Approximate values: calculated results with some random noise added.

The dopant energy at the interface relative to that in bulk Si₀.₅Ge₀.₅ that approximate r²SCAN assigns to the Si₀.₅Ge₀.₅/Ge(001) heterojunction with an interfacial Ge or Si atom replaced by C (1.55×10¹⁴ per cm²) (remark: the alloy is an ordered stand-in) is about 0.00 eV.
In the approximate r²SCAN description of an interfacial Te_Ge or Te_Si defect in the Si₀.₇₅Ge₀.₂₅/Si(001) heterostructure (1.69×10¹⁴ per cm²) (remark: the alloy is an ordered stand-in), the dopant energy at the interface relative to that in bulk Si₀.₇₅Ge₀.₂₅ is -0.02 eV.
Here the dopant energy at the interface relative to that in bulk In₀.₅Ga₀.₅P for tin sitting on gallium or indium sites where the In₀.₅Ga₀.₅P layer meets the underlying GaAs(001) (1.56×10¹⁴ per cm²) is given by approximate HSE06 as -0.08 eV.
Approximate r²SCAN dopant energy at the interface relative to that in bulk Al₀.₂₅Ga₀.₇₅N for cadmium sitting on aluminum or gallium sites where the Al₀.₂₅Ga₀.₇₅N layer meets the underlying GaN(0001) (2.85×10¹⁴ per cm²): 0.0 eV.
System: magnesium sitting on aluminum or gallium sites where the AlN layer meets the underlying GaN(0001) (2.85×10¹⁴ per cm²); functional: approximate HSE06; dopant energy at the interface relative to that in bulk GaN: about -0.04 eV.
Approximate r²SCAN dopant energy at the interface relative to that in bulk Si₀.₅Ge₀.₅ for the Si₀.₅Ge₀.₅/Si(110) interface containing Cl interstitials (0.6×10¹⁴ per cm²) (remark: the alloy is an ordered stand-in): about 0.1 eV.
In this work, the interface segregation energy E_seg with respect to bulk Si for Cl as an interstitial at the interface of Ge on Si(001) (1.69×10¹⁴ per cm²) (remark: another sort of site lies lower) at the approximate r²SCAN level is -0.1 eV.
For the Ge/Si(110) heterostructure with an interfacial Ge or Si atom replaced by C (0.8×10¹⁴ per cm²), we find the approximate r²SCAN interface segregation energy E_seg with respect to bulk Si to be -0.05 eV.
Question: For interstitial F at the In₀.₂₅Ga₀.₇₅As/GaAs(001) interface (1.56×10¹⁴ per cm²), what is the dopant energy at the interface relative to that in bulk GaAs in approximate r²SCAN? Answer: -0.2 eV.
Density functional theory with approximate r²SCAN puts the dopant energy at the interface relative to that in bulk In₀.₅Al₀.₅As for substitutional O on the As site at the In₀.₅Al₀.₅As/In₀.₅Ga₀.₅As(001) interface (1.44×10¹⁴ per cm²) at 0.0 eV.
The short answer is that the approximate r²SCAN dopant energy at the interface relative to that in bulk GaAs for beryllium sitting on aluminum or gallium sites where the Al₀.₂₅Ga₀.₇₅As layer meets the underlying GaAs(001) (1.56×10¹⁴ per cm²) is about 0.10 eV.
The approximate HSE06 dopant energy at the interface relative to that in bulk InP for O in place of As or P at the interface of In0.5Ga0.5As on InP(001) (1.43×10¹⁴ per cm²) is 0.0 eV.
Question: For substitutional S on the Ge site at the GaAs/Ge(110) interface (1.46×10¹⁴ per cm²) (remark: another sort of site lies lower), what is the interface segregation energy E_seg with respect to bulk Ge in approximate HSE06? Answer: -0.6 eV.
